Estimates, from a fitted model

For each compound: ML-estimated atomic volume [Å³]; ML-estimated Debye temperature [K]; ML-estimated compression modulus [gigapascals]; ML-estimated Young's modulus E [GPa]; ML-estimated thermal conductivity κ [W/(m K)]
K2ZnS2O14, 15.69, 258, 20, 24, 1.2
Ba5Si2As6, 31.3, 220, 40, 55, 1.2
H8Li20O19, 9.35, 483, 27, 50, 7.7
LiV2AgF11, 13.17, 267, 21, 31, 1.0
GeC6, 7.42, 1314, 300, 692, 290
CePdSi2, 18.94, 327, 110, 150, 13
Ga3Zr5 [P6_3/mcm, No. 193], 20.2, 336, 110, 160, 5.2
Cl6BrNF4, 21.7, 148, 8, 11, 0.9
Cs2Zn2As3H3O12, 14.89, 263, 31, 46, 1.4
Na2SrMnV2O7.84F0.16, 13.26, 422, 75, 90, 1.8
Cr2Ba2H2O9, 14.25, 278, 42, 43, 1.8
TcC2BrCl2O3, 20.7, 171, 10, 16, 2.5
KNdHgTe3, 34.7, 138, 23, 32, 0.62
Na3AlB2O6, 11.17, 503, 64, 79, 2.1
YSi2Ir3, 15.70, 385, 220, 290, 20
InVF8, 13.94, 288, 22, 43, 1.8
TlAs5, 25.3, 168, 25, 34, 1.1
RbEu(MoO4)2, 15.98, 285, 56, 66, 2.7
NaB6F6, 11.98, 351, 24, 30, 2.5
Al2Cs3O64Ta34, 12.61, 409, 180, 210, 3.3
ZnFe, 12.98, 372, 120, 140, 41
La12TiO20 [I23, No. 197], 16.68, 382, 120, 140, 2.3
Si27Fe6C2, 13.55, 710, 140, 250, 6.9
Al3SiO3, 13.64, 628, 120, 160, 5.7